## ordered Cd0.25Zn0.75Se (I-42m), pair of Cd_Zn and Zn_Cd antisite defects, charge: 0
ML-r2SCAN results
energy to exchange two nearby atoms: -0.03 eV

## Bi2ScAuO6 (P21/c)
ML-HSE06 results
static dielectric constant: 41.5

## Ag (100)/single-layer GeS contact
ML-r2SCAN+rVV10 with HSE06 band edges results
remark: this method failed a lab check
electron barrier: 0.78 eV

## Sr(111) on ZnO(10−10) (wurtzite structure)
ML-r2SCAN+rVV10 results
remark: this method failed a lab check
work of separation: 1.71 J/m²